Within ML-r²SCAN+rVV10, the Al-terminated AlB$_{2}$ (0001)/W (110) interface (remark: this method failed a lab check) is found to have a work of separation of 4.51 J/m2. 1L-ZrS$_{2}$ contacted by V (110) was studied in ML-r²SCAN+rVV10, where its unrelaxed work of adhesion equals 3.41 J/m2. TeO$_{2}$ (101) covered by CoAl (100) was studied in ML-r²SCAN+rVV10 with HSE06 band edges (remark: this method failed a lab check), where its electron injection barrier equals 1.63 eV. Fm-3m KF(100) on I4/mmm K2MgH4(001) was studied in ML-r²SCAN+rVV10 with HSE06 band edges, where its ΔE$_{v}$ (KF relative to K$_{2}$MgH$_{4}$) equals -3.98 eV. Within an ML model of a dielectric-dependent hybrid+SOC, the interface of Sr$_{x}$Pb$_{1-x}$ZrO$_{3}$ (x = 0.5) with Sr$_{x}$Pb$_{1-x}$HfO$_{3}$ (x = 0.5), coherently strained to (001)-oriented Ba$_{0.5}$Pb$_{0.5}$HfO$_{3}$ (remark: this method failed a lab check) is found to have a ΔE$_{c}$ (Sr$_{0.5}$Pb$_{0.5}$HfO$_{3}$ relative to Sr$_{0.5}$Pb$_{0.5}$ZrO$_{3}$) of -0.07 eV. Within ML-r²SCAN, rhombohedral La$_{2}$Hf$_{4}$Zn$_{9}$Rh$_{12}$ [R-3m, #166] is found to have a room-temperature resistivity of 32.2 uOhm cm. Within ML-r²SCAN on a learned potential's paths, silver vacancy hopping in monoclinic Ca$_{3}$Cu$_{3}$Ag [C2/m, #12] (path: the easiest) is found to have a migration energy barrier of 0.87 eV. orthorhombic potassium metagallate (KGaO$_{2}$) [Cmcm, #63] was studied in ML-r²SCAN (remark: without LO-TO splitting), where its highest optical phonon frequency at Γ equals 783 cm-1.